# Estimates from a network trained on simulations for materials that may not exist (not calculations)

| Formula | Space group | Method | Remark | Predicted V(∂E<sub>g</sub>^dir/∂V) [eV] |
|---|---|---|---|---|
| DyTiSbO<sub>6</sub> | #163 | ML-r2SCAN | 4f levels left out | -2.39 |
| strontium dodecahydro-closo-dodecaborate | #159 | ML-r2SCAN | - | -1.94 |
| CsNaH<sub>2</sub> | #129 | ML-r2SCAN | - | -0.38 |
| Mg<sub>5</sub>CrSe<sub>6</sub> | #12 | ML-r2SCAN | - | 0.94 |
| GeTiO<sub>3</sub> | #11 | ML-r2SCAN | - | 1.63 |
| Ba<sub>3</sub>AlTe<sub>4</sub>Cl | #123 | ML-r2SCAN+rVV10 | - | 1.47 |
| C<sub>6</sub>H<sub>15</sub>BrN<sub>2</sub>Te | #2 | ML-r2SCAN+rVV10 | - | 0.41 |
| SrBaZn<sub>2</sub>F<sub>8</sub> | #82 | ML-r2SCAN | - | -2.64 |
| K<sub>2</sub>LiAlH<sub>6</sub> | #19 | ML-r2SCAN | - | -2.95 |
| Al<sub>2</sub>Tl<sub>2</sub>Cd<sub>5</sub>Se<sub>3</sub>S<sub>6</sub> | #24 | ML-r2SCAN+rVV10 | - | 0.90 |
| Ba6LaO7Br | Cmcm | ML-r2SCAN+rVV10 | - | 2.34 |
| CoCu<sub>2</sub>O<sub>6</sub> | #162 | ML-r2SCAN+U+rVV10 | - | 1.24 |
| Co3MnO8 | C2/m | ML-r2SCAN+U+rVV10 | - | 1.24 |
| Cu3(SO3)Cl3 | P-1 | ML-r2SCAN | - | -0.38 |
| FrPrF<sub>4</sub> | #62 | ML-r2SCAN+rVV10 | 4f levels left out | -4.10 |
| CaMgGe<sub>2</sub>P<sub>4</sub> | #82 | ML-r2SCAN | - | 0.29 |